Q: What does ML-r2SCAN+U give for PbSnSbO6 (C2/c)?
A: The linear pressure coefficient of Eg is 0 meV/GPa.

Q: What does ML-r2SCAN meta-GGA give for Be3MnSe4 (I-42m)?
A: The linear pressure coefficient of Eg is -41 meV/GPa.

Task: estimate the ML-r2SCAN meta-GGA result for EuHfB4O9 (P-3).
Answer: linear pressure coefficient of Eg -48 meV/GPa

Task: estimate the ML-r2SCAN meta-GGA result for Lu6WO12 (R-3).
Answer: linear pressure coefficient of Eg -17 meV/GPa

Task: estimate the ML-r2SCAN+U result for SrMoSiO5 (P-1).
Answer: linear pressure coefficient of Eg -7 meV/GPa

Q: What does ML-r2SCAN+U give for NiVTcO7 (P2/c)?
A: The linear pressure coefficient of Eg is -34 meV/GPa.

Q: What does ML-r2SCAN+U give for BiCrTeO6 (P-31c)?
A: The linear pressure coefficient of Eg is 13 meV/GPa.

Q: What does ML-r2SCAN+rVV10 give for BaLa2Se4 (P21212)?
A: The linear pressure coefficient of Eg is -39 meV/GPa.

Task: estimate the ML-r2SCAN meta-GGA result for Ca4Y6O13 (Amm2).
Answer: linear pressure coefficient of Eg 0 meV/GPa

Q: What does ML-r2SCAN meta-GGA give for LiCdP (F-43m)?
A: The linear pressure coefficient of Eg is 65 meV/GPa.

Task: estimate the ML-r2SCAN+rVV10 result for Bi2Te3 (P-1).
Answer: linear pressure coefficient of Eg -162 meV/GPa

Q: What does ML-r2SCAN meta-GGA give for Y(CS3)F (P-62m)?
A: The linear pressure coefficient of Eg is -36 meV/GPa.

Q: What does ML-r2SCAN meta-GGA give for Lu2Bi4Se8IBr (P4/mmm)?
A: The linear pressure coefficient of Eg is -16 meV/GPa.

Q: What does ML-r2SCAN+rVV10 give for FrCs3Cu2Cl8 (Cmcm)?
A: The linear pressure coefficient of Eg is -104 meV/GPa.

Q: What does ML-r2SCAN meta-GGA give for Ra4Zn3F14 (P-62m)?
A: The linear pressure coefficient of Eg is 40 meV/GPa.

Task: estimate the ML-r2SCAN+rVV10 result for CrGeTeO8 (C2221).
Answer: linear pressure coefficient of Eg 14 meV/GPa

Q: What does ML-r2SCAN meta-GGA give for YCuPaS4 (R-3m)?
A: The linear pressure coefficient of Eg is -17 meV/GPa.

Task: estimate the ML-r2SCAN+rVV10 result for CsCa4ThMgAgTe8 (P-1).
Answer: linear pressure coefficient of Eg -78 meV/GPa

Q: What does ML-r2SCAN+U give for NiVCuO4 (Imma)?
A: The linear pressure coefficient of Eg is -3 meV/GPa.

Q: What does ML-r2SCAN+rVV10 give for Ra3Sr8N4O31 (Pm)?
A: The linear pressure coefficient of Eg is -40 meV/GPa.

Task: estimate the ML-r2SCAN+U result for TbPt3Fe4O12 (Im-3) (remark: 4f levels left out).
Answer: linear pressure coefficient of Eg -1 meV/GPa

Task: estimate the ML-r2SCAN+rVV10 result for NaSrAuSe2 (P2/c).
Answer: linear pressure coefficient of Eg -58 meV/GPa

Q: What does ML-r2SCAN meta-GGA give for Sr4O(SO3)S2 (R32)?
A: The linear pressure coefficient of Eg is 13 meV/GPa.

Task: estimate the ML-r2SCAN meta-GGA result for Sr4Mg3Cl14 (I41md).
Answer: linear pressure coefficient of Eg 84 meV/GPa

Task: estimate the ML-r2SCAN meta-GGA result for CdBeS2 (Cm).
Answer: linear pressure coefficient of Eg 41 meV/GPa

Task: estimate the ML-r2SCAN meta-GGA result for Mg2YTaO6 (Pc).
Answer: linear pressure coefficient of Eg 8 meV/GPa

Task: estimate the ML-r2SCAN+U result for Li3Fe2(VO4)3 (P21/c).
Answer: linear pressure coefficient of Eg 1 meV/GPa

Q: What does ML-r2SCAN meta-GGA give for Li2Sn3O7 (P21/m)?
A: The linear pressure coefficient of Eg is 55 meV/GPa.

Task: estimate the ML-r2SCAN meta-GGA result for CoGeN2 (P63/mmc).
Answer: linear pressure coefficient of Eg -5 meV/GPa

Q: What does ML-r2SCAN meta-GGA give for Cs2SrNb2O7 (C2/m)?
A: The linear pressure coefficient of Eg is 9 meV/GPa.

Task: estimate the ML-r2SCAN meta-GGA result for Li3SbSe3S (Pm).
Answer: linear pressure coefficient of Eg -24 meV/GPa